Estimated by a model fitted to DFT

crystal & method & remark & result \\
\hline
film of TiN(001) on HfN(110) & ML-estimated r²SCAN+rVV10 & this method has passed no lab check, and failed one on pairs that react & work of separation (WoS) 2.44 J m-2 \\
Mg(0001) on WO2(111) (tugarinovite structure) & ML-estimated r²SCAN+rVV10 & this method has passed no lab check, and failed one on pairs that react & work of separation (WoS) 1.54 J m-2 \\
Fm-3m InTe(100) on P42/m PdS(110) & ML-estimated r²SCAN+rVV10 & this method failed a lab check: work of separation & work of interfacial separation 0.76 J m-2 \\
HfGeO4(001) [I41/a] with a Ta2C(10-10) [P-3m1] overlayer & ML-estimated r²SCAN+rVV10 & this method failed a lab check: work of separation & work of interfacial separation 3.07 J m-2 \\